Crystal	Space group	System	Functional	Remark	Result
tetragonal Zn4Co3Pd2Rh	P4/mmm	-	ML-DFT-r2SCAN	-	permittivity at 633 nm (ε1) -7.3
tetragonal C24H20N4	I-42m	vacancy on the H sublattice	ML-DD-RSH-CAM	further charges may be stable	transition level below conduction band (0/-1) 1.21 eV